Rough figures, taken from calculations and perturbed at random

Crystal  Symmetry  Case  Method  Migration barrier (within the (0 0 1) plane) [eV]
YOF  R-3m  Ga migration by the vacancy mechanism, rhombohedral, on Y's site, paired with a vacancy of Y, charge -3  approximate HSE06  2.75